{"formula": "amorphous SiNbON (34.8 at.% Si, 1.5 at.% Nb, 44.6 at.% O and 19.1 at.% N)", "xc": "ML-r2SCAN with HSE06's shift", "remark": "a learned potential made the glass; this method failed a lab check", "predicted Tauc gap [eV]": 4.08}
{"formula": "amorphous tantalum bismuth silicon oxide (Ta0.44Bi0.42Si0.14O2.01)", "xc": "ML-r2SCAN with HSE06's shift", "remark": "a learned potential made the glass; this method failed a lab check", "predicted Tauc gap [eV]": 4.16}
{"formula": "amorphous niobium boron lanthanum oxide (Nb0.56B0.24La0.2O2.06)", "xc": "ML-r2SCAN with HSE06's shift", "remark": "a learned potential made the glass; this method failed a lab check", "predicted Tauc gap [eV]": 4.38}
{"formula": "amorphous Ti-Ge-Si-O (cation ratio Ti:Ge:Si = 67:25:8)", "xc": "ML-r2SCAN with HSE06's shift", "remark": "a learned potential made the glass; this method failed a lab check", "predicted Tauc gap [eV]": 4.24}
{"formula": "amorphous In47Ca39Zr14 oxynitride with 34% N", "xc": "ML-r2SCAN with HSE06's shift", "remark": "a learned potential made the glass; this method failed a lab check", "predicted Tauc gap [eV]": 2.47}
{"formula": "amorphous hafnium lanthanum boron oxide (Hf0.48La0.32B0.2O1.74)", "xc": "ML-r2SCAN with HSE06's shift", "remark": "a learned potential made the glass; this method failed a lab check", "predicted Tauc gap [eV]": 5.64}
{"formula": "amorphous Ta53Mg34Ge9Ti4 oxide", "xc": "ML-r2SCAN with HSE06's shift", "remark": "a learned potential made the glass; this method failed a lab check", "predicted Tauc gap [eV]": 4.75}
{"formula": "amorphous Se2S3", "xc": "ML-r2SCAN with HSE06's shift", "remark": "a learned potential made the glass; this method failed a lab check", "predicted Tauc gap [eV]": 1.97}
{"formula": "amorphous Se-Ta-Ti (18 at.% Ta and 15 at.% Ti, balance Se)", "xc": "ML-r2SCAN with HSE06's shift", "remark": "a learned potential made the glass; this method failed a lab check", "predicted Tauc gap [eV]": 1.89}
{"formula": "amorphous Ge-S-Te-Sb (24 at.% S, 23 at.% Te and 14 at.% Sb, balance Ge)", "xc": "ML-r2SCAN with HSE06's shift", "remark": "a learned potential made the glass; this method failed a lab check", "predicted Tauc gap [eV]": 0.56}
{"formula": "amorphous Sn-S-Ge (35 at.% S and 22 at.% Ge, balance Sn)", "xc": "ML-r2SCAN with HSE06's shift", "remark": "a learned potential made the glass; this method failed a lab check", "predicted Tauc gap [eV]": 0.40}
{"formula": "amorphous K61Te20Bi19 oxide", "xc": "ML-r2SCAN with HSE06's shift", "remark": "a learned potential made the glass; this method failed a lab check", "predicted Tauc gap [eV]": 3.40}
{"formula": "amorphous boron lithium silicon oxide (B0.7Li0.15Si0.15O1.425)", "xc": "ML-r2SCAN with HSE06's shift", "remark": "a learned potential made the glass; this method failed a lab check", "predicted Tauc gap [eV]": 7.66}
{"formula": "amorphous AlSiON (25.5 at.% Al, 14.3 at.% Si, 47 at.% O and 13.2 at.% N)", "xc": "ML-r2SCAN with HSE06's shift", "remark": "a learned potential made the glass; this method failed a lab check", "predicted Tauc gap [eV]": 5.37}
{"formula": "amorphous aluminum calcium silicon boron oxide (Al0.33Ca0.23Si0.23B0.21O1.5)", "xc": "ML-r2SCAN with HSE06's shift", "remark": "a learned potential made the glass; this method failed a lab check", "predicted Tauc gap [eV]": 6.49}
{"formula": "amorphous Te-As-Ge (33 at.% As and 17 at.% Ge, balance Te)", "xc": "ML-r2SCAN with HSE06's shift", "remark": "a learned potential made the glass; this method failed a lab check", "predicted Tauc gap [eV]": 0.68}
{"formula": "amorphous Si-Te-Ge-Se (36 at.% Te, 17 at.% Ge and 3 at.% Se, balance Si)", "xc": "ML-r2SCAN with HSE06's shift", "remark": "a learned potential made the glass; this method failed a lab check", "predicted Tauc gap [eV]": 0.85}
{"formula": "amorphous yttrium germanium zirconium hafnium oxide (Y0.59Ge0.25Zr0.11Hf0.05O1.705)", "xc": "ML-r2SCAN with HSE06's shift", "remark": "a learned potential made the glass; this method failed a lab check", "predicted Tauc gap [eV]": 5.23}
{"formula": "amorphous Se-In-Ag (29 at.% In and 22 at.% Ag, balance Se)", "xc": "ML-r2SCAN with HSE06's shift", "remark": "a learned potential made the glass; this method failed a lab check", "predicted Tauc gap [eV]": 0.95}
{"formula": "amorphous ZrAlON (31.8 at.% Zr, 2.8 at.% Al, 60.9 at.% O and 4.6 at.% N)", "xc": "ML-r2SCAN with HSE06's shift", "remark": "a learned potential made the glass; this method failed a lab check", "predicted Tauc gap [eV]": 4.20}
{"formula": "amorphous titanium silicon aluminum oxide (Ti0.49Si0.39Al0.12O1.94)", "xc": "ML-r2SCAN with HSE06's shift", "remark": "a learned potential made the glass; this method failed a lab check", "predicted Tauc gap [eV]": 4.40}
{"formula": "amorphous Ti73Nb21Si6 oxide", "xc": "ML-r2SCAN with HSE06's shift", "remark": "a learned potential made the glass; this method failed a lab check", "predicted Tauc gap [eV]": 4.07}
{"formula": "amorphous As40Sb15Te45", "xc": "ML-r2SCAN with HSE06's shift", "remark": "a learned potential made the glass; this method failed a lab check", "predicted Tauc gap [eV]": 0.63}
{"formula": "amorphous As52Mg43Se5", "xc": "ML-r2SCAN with HSE06's shift", "remark": "a learned potential made the glass; this method failed a lab check", "predicted Tauc gap [eV]": 1.97}
{"formula": "amorphous Te-P-Ga (28 at.% P and 13 at.% Ga, balance Te)", "xc": "ML-r2SCAN with HSE06's shift", "remark": "a learned potential made the glass; this method failed a lab check", "predicted Tauc gap [eV]": 0.67}
{"formula": "amorphous Pb55Hf45 oxide", "xc": "ML-r2SCAN with HSE06's shift", "remark": "a learned potential made the glass; this method failed a lab check", "predicted Tauc gap [eV]": 3.06}
{"formula": "amorphous silicon strontium aluminum oxide (Si0.55Sr0.25Al0.2O1.65)", "xc": "ML-r2SCAN with HSE06's shift", "remark": "a learned potential made the glass; this method failed a lab check", "predicted Tauc gap [eV]": 6.36}
{"formula": "amorphous Hf74Mg16Y10 oxide", "xc": "ML-r2SCAN with HSE06's shift", "remark": "a learned potential made the glass; this method failed a lab check", "predicted Tauc gap [eV]": 5.54}
{"formula": "amorphous ZrHfON (35.4 at.% Zr, 3.1 at.% Hf, 30.8 at.% O and 30.8 at.% N)", "xc": "ML-r2SCAN with HSE06's shift", "remark": "a learned potential made the glass; this method failed a lab check", "predicted Tauc gap [eV]": 2.97}
{"formula": "amorphous Te-In-Ge (19 at.% In and 17 at.% Ge, balance Te)", "xc": "ML-r2SCAN with HSE06's shift", "remark": "a learned potential made the glass; this method failed a lab check", "predicted Tauc gap [eV]": 0.63}
{"formula": "amorphous Si87Zr7Cr6 oxynitride with 57% N", "xc": "ML-r2SCAN with HSE06's shift", "remark": "a learned potential made the glass; this method failed a lab check", "predicted Tauc gap [eV]": 3.74}
{"formula": "amorphous titanium lutetium oxide (Ti0.62Lu0.38O1.81)", "xc": "ML-r2SCAN with HSE06's shift", "remark": "a learned potential made the glass; this method failed a lab check", "predicted Tauc gap [eV]": 4.23}